Calculated results with some random noise added

Q: What does approximate HSE06 give for interstitial fluorine beside tin on the gallium site in crystalline InGaZnO4, with Ga and Zn ordered in rows (remark: F_i can rearrange into a lower defect)?
A: The energy gain upon Sn_Ga(+1) + F_i(0) → Sn_Ga–F_i(+1) is 0.87 eV.

Q: What does approximate HSE06 give for a complex of a vacancy on the As sublattice and Cu occupying one Ga site at nearest-neighbour separation in zinc-blende GaAs (remark: v_As can rearrange into a lower defect)?
A: The binding energy when E_F lies at mid-gap is 0.99 eV.

Q: What does approximate HSE06 give for La on Al's site next to Y on Al's site in alpha-Al2O3 (remark: some electrons of La_Al–Y_Al(-2) may be the host's own)?
A: The binding energy for La_Al(0) + Y_Al(0) + 2 e⁻ → La_Al–Y_Al(-2) is 0.6 eV.

Q: What does approximate HSE06 give for the F_O-V_O complex in litharge-type SnO?
A: The binding energy at E_F = mid-gap is 0.2 eV.

Q: What does approximate HSE06 give for arsenic at a nitrogen site paired with silicon at a gallium site in wurtzite GaN?
A: The charge-neutral pair binding energy is 0.49 eV.

Task: estimate the approximate HSE06 result for substitutional S on the O sublattice next to a Ga vacancy in monoclinic Ga2O3 (remark: S_O–v_Ga can rearrange into a lower defect; v_Ga can rearrange into a lower defect).
Answer: E_B (neutral) 3.95 eV

Task: estimate the approximate HSE06 result for the first-neighbour pair formed by one Bi atom in place of a host Si atom and Se substituting for Si in silicon.
Answer: Fermi-level-dependent binding energy at the conduction band's bottom 1.11 eV

Q: What does approximate HSE06 give for substitutional Sn on the Hf site adjacent to Sr substituting for Hf in m-HfO2 (remark: the host may rearrange around Sn_Hf–Sr_Hf(0); the host may rearrange around Sr_Hf(0))?
A: The binding energy (positive if they attract) (between neutral defects) is -0.04 eV.